{"compound": "a-Sr-Al-O-N (cation ratio Sr:Al = 98:2, N/(N+O) = 0.5)", "method": "ML-r2SCAN+rVV10", "remark": "a learned potential made the glass", "ΔE_form [eV/atom]": -1.67}
{"compound": "Co–Li–Fe–B metallic glass (61 at.% Co, 14 at.% Li, 9 at.% Fe and 16 at.% B)", "method": "ML-r²SCAN", "remark": "a learned potential made the glass", "ΔE_form [eV/atom]": 0.05}
{"compound": "a-Ga-Zn-In-O (cation ratio Ga:Zn:In = 47:45:8)", "method": "ML-r2SCAN+rVV10", "remark": "a learned potential made the glass", "ΔE_form [eV/atom]": -1.81}
{"compound": "amorphous silicon titanium oxide (Si0.54Ti0.46O2)", "method": "ML-r2SCAN+rVV10", "remark": "a learned potential made the glass", "ΔE_form [eV/atom]": -3.08}